Crystal & Symmetry & System & Method & Remark & Result \\
\hline
Al₇Bi₂₄TlO₄₈ & No. 8 & - & ML-r²SCANh & - & heat of formation -1.65 eV per atom \\
CoGdGe & No. 109 & (112) slab & ML-RPBE & - & RPBE adsorption energy of C 2.06 eV \\
SnZnP₂ & No. 122 & Bi at the Sn position (Bi_Sn) & ML-DD-RSH-CAM & further charges may be stable & E(+/0) - E_VBM 0.95 eV \\
non-crystalline Hf₀.₅₇Zr₀.₃₂Si₀.₁₁O₂ & - & - & ML-r²SCAN+rVV10 & a learned potential made the glass & ΔE_f -3.62 eV per atom \\
PbBe₂P₂O₈ & No. 14 & - & ML-r2SCAN meta-GGA & - & B_0 79 GPa \\
InLa₃Te₄S₂ & No. 9 & - & ML-r²SCAN+rVV10 & - & average LTC at 300 K excluding isotope scattering, from r2SCAN Boltzmann transport calculations 1.02 W/m·K \\
non-crystalline S₀.₅₈Ge₀.₂₅As₀.₁₇ & - & - & ML-r²SCAN+D3 & a learned potential made the glass & estimated band gap excluding tail states 2.09 eV \\
FeMnCeSi₂ & No. 44 & (102) slab & ML-r2SCAN meta-GGA & - & workfunction 3.63 eV \\
NiAs in contact with 6H-SiC(0001) & - & - & ML-r2SCAN meta-GGA & - & interface energy E_int 1.51 J/m² \\
Tc₃P₄ & No. 12 & - & ML-r2SCAN meta-GGA & - & estimated band-gap energy 0.00 eV \\
non-crystalline Ti₀.₆₄Zn₀.₂₈Nb₀.₀₈O₁.₇₆ & - & - & ML-r²SCAN+rVV10 & a learned potential made the glass & ΔE_f -2.91 eV per atom \\
In₃Pd₂Y & No. 71 & (130) slab & ML-r2SCAN meta-GGA & - & r²SCAN adsorption energy of F -2.10 eV \\
GaP0.5625Sb0.4375/AlAs0.25Sb0.75 on Al0.0625Ga0.9375Sb(001) & - & - & ML-HSE06+SOC & this method failed a lab check & electron barrier from GaP₀.₅₆₂₅Sb₀.₄₃₇₅ into AlAs₀.₂₅Sb₀.₇₅ 0.58 eV \\
GaTiRh₂ & No. 225 & (111) slab & ML-r2SCAN meta-GGA & - & workfunction 4.58 eV \\
SnHgAg₂S₄ & No. 7 & Ag–Hg antisite pair, charge: 0 & ML-r2SCAN meta-GGA & - & formation energy of a close antisite pair 0.17 eV \\
ordered RbLiPS₃ & No. 12 & - & ML-r²SCAN and r²SCAN+rVV10 & - & electronic dielectric constant 3.73 \\
TiH₈PdC₁₂N₁₂O₈ & No. 12 & (100) slab & ML-r²SCAN+rVV10 & - & ionization energy 6.29 eV \\
amorphous Al60Ga21Fe19 oxynitride with 9% N & - & - & ML-r²SCAN+rVV10 & a learned potential made the glass & ΔE_f -2.60 eV per atom \\
W₃AgNbO₁₂ & No. 8 & - & ML-r2SCAN meta-GGA & - & electron effective mass 1.46 m_e \\
CdTe/In0.875Ga0.125Sb on Cd0.5Mg0.5Te(110) & - & - & ML-HSE06+SOC & this method failed a lab check & electron barrier from CdTe into In₀.₈₇₅Ga₀.₁₂₅Sb -0.53 eV \\
La3AlN & Pm-3m & Al and La on each other's sites, charge: 0 & ML-r2SCAN meta-GGA & - & formation energy of a close antisite pair 3.89 eV \\
non-crystalline B₀.₆₄Si₀.₂₃Sc₀.₁₃O₁.₆₁ & - & - & ML-r²SCAN+rVV10 & a learned potential made the glass & ΔE_f -2.79 eV per atom \\
Al0.25Ga0.75As/AlAs on GaAs(001) & - & - & ML-HSE06+SOC & this method failed a lab check & electron barrier from Al₀.₂₅Ga₀.₇₅As into AlAs -0.10 eV \\
PtFeNaO₄ & No. 156 & (112̄0) slab & ML-r2SCAN meta-GGA & - & surface energy per unit area 1.43 J/m² \\